Machine-learning estimates, not calculations

compound & method & remark & work of separation (WoS) [J/m2] \\
\hline
bcc Cs(100) deposited on tetragonal BaNb4O6(001) & ML-estimated r2SCAN+rVV10 & - & 0.7 \\
tetragonal Co2B(101) deposited on orthorhombic NiSi(011) & ML-estimated r2SCAN+rVV10 & - & 4.3 \\
P4/mmm MnAl(001) on P-4m2 Ga2AsP(100) [zincblende (110)] & ML-estimated r2SCAN+rVV10 & this method failed a lab check: work of separation & 2.4 \\
body-centered cubic Nb(100) deposited on hexagonal NdGa2(10-12) & ML-estimated r2SCAN+rVV10 & - & 3 \\